Task: estimate the ML-r²SCAN result for H-terminated diamond(100) with a TaIr overlayer.
Answer: γ_int 2.88 J m-2

Task: estimate the ML-r²SCAN result for AlGaN2(0001) with a Ca5Ge3 overlayer.
Answer: γ_int 1.00 J m-2